Neural-network predictions for possibly hypothetical materials (not first-principles results)

When Mg on In's site in Ga7InAs8 (space group F-43m) is calculated with ML-DD-RSH-CAM (remark: further charges may be stable), the (-/0) charge transition level above the VBM is 0.01 eV.

We ran ML-DD-RSH-CAM on vanadium on the La site in Ga2LaN3 (space group No. 36) (remark: further charges may be stable) and found that its (-/0) charge transition level above the VBM is 2.22 eV.

We ran ML-r2SCAN+rVV10 with HSE06 band edges on N on S's site in CaAg2GeS4 (space group P-42m) (remark: further charges may be stable) and found that its (-/0) charge transition level above the VBM is 0.50 eV.

When a B-on-N antisite defect (B_N) in Al7BN8 (space group No. 156) is calculated with ML-r2SCAN with HSE06 band edges (remark: further charges may be stable), the (-/0) charge transition level above the VBM is 3.04 eV.

When a H interstitial (H_i) in cubic HfW2O8 is calculated with ML-r2SCAN with HSE06 band edges (remark: further charges may be stable), the (-/0) charge transition level above the VBM is 4.62 eV.

When O on the As site (O_As) in GaAs (space group No. 216) is calculated with ML-r2SCAN with HSE06 band edges (remark: further charges may be stable), the (-/0) charge transition level above the VBM is 1.01 eV.

We ran ML-HSE on an Ag vacancy (V_Ag) in AgCdBeBS4 (space group No. 82) (remark: further charges may be stable) and found that its (-/0) charge transition level above the VBM is 0.24 eV.

When a Na vacancy (V_Na) in Na14Cd2S9 (space group No. 147) is calculated with ML-HSE (remark: further charges may be stable), the (-/0) charge transition level above the VBM is 0.79 eV.

We ran ML-r2SCAN+rVV10 with HSE06 band edges on a Zn vacancy (V_Zn) in ordered Zn0.25Cd0.75Te (space group No. 115) (remark: further charges may be stable) and found that its (-/0) charge transition level above the VBM is 0.35 eV.

When a Hg self-interstitial (Hg_i) in ordered Hg0.5Cd0.5Se (space group No. 34) is calculated with ML-r2SCAN with HSE06 band edges (remark: further charges may be stable), the (-/0) charge transition level above the VBM is 1.14 eV.

We ran ML-DD-RSH-CAM on an O self-interstitial (O_i) in Sc2Si2O7 (space group No. 12) (remark: further charges may be stable) and found that its (-/0) charge transition level above the VBM is 4.38 eV.

We ran ML-r2SCAN+rVV10 with HSE06 band edges on a Pa-on-Cu antisite defect (Pa_Cu) in BaCuPaS4 (space group No. 11) (remark: further charges may be stable) and found that its (-/0) charge transition level above the VBM is 1.37 eV.

When N on the Cu site (N_Cu) in CaCu2SnGeTe4 (space group No. 2) is calculated with ML-r2SCAN with HSE06 band edges (remark: further charges may be stable), the (-/0) charge transition level above the VBM is 0.28 eV.

We ran ML-DD-RSH-CAM on O vacancy in BaMoO4 (space group P21/c) (remark: further charges may be stable) and found that its (-/0) charge transition level above the VBM is 6.67 eV.

When Nb on the W site (Nb_W) in SrWO4 (space group No. 88) is calculated with ML-DD-RSH-CAM (remark: further charges may be stable), the (-/0) charge transition level above the VBM is 2.89 eV.

We ran ML-HSE on Li on the Ca site (Li_Ca) in CaZn2As2 (space group No. 164) (remark: further charges may be stable) and found that its (-/0) charge transition level above the VBM is 0.02 eV.

When Se on the Cl site (Se_Cl) in double perovskite Cs2NaErCl6 is calculated with ML-r2SCAN+rVV10 with HSE06 band edges (remark: further charges may be stable; 4f levels left out), the (-/0) charge transition level above the VBM is 2.97 eV.

When an In self-interstitial (In_i) in ordered Ca3Sc1.5In0.5N4 (space group No. 156) is calculated with ML-r2SCAN with HSE06 band edges (remark: further charges may be stable), the (-/0) charge transition level above the VBM is 1.69 eV.

We ran ML-DD-RSH-CAM on Mn on the Sn site (Mn_Sn) in Ag2ZnSnS4 (space group No. 82) (remark: further charges may be stable) and found that its (-/0) charge transition level above the VBM is 0.62 eV.

When Mn on the W site (Mn_W) in WS2 (space group No. 160) is calculated with ML-HSE (remark: further charges may be stable), the (-/0) charge transition level above the VBM is 0.51 eV.

When Cr on the In site (Cr_In) in Sr3In2N4 (space group No. 15) is calculated with ML-HSE (remark: further charges may be stable), the (-/0) charge transition level above the VBM is 1.92 eV.

When Br on the S site (Br_S) in ordered CdSe0.25S0.75 (space group No. 160) is calculated with ML-r2SCAN+rVV10 with HSE06 band edges (remark: further charges may be stable), the (-/0) charge transition level above the VBM is 2.10 eV.

When a Pb vacancy (V_Pb) in Cs2AsPPb2O8 (space group No. 62) is calculated with ML-r2SCAN with HSE06 band edges (remark: further charges may be stable), the (-/0) charge transition level above the VBM is 1.30 eV.

We ran ML-r2SCAN+rVV10 with HSE06 band edges on S on F's site in BaAs2F12 (space group P-1) (remark: further charges may be stable) and found that its (-/0) charge transition level above the VBM is 5.90 eV.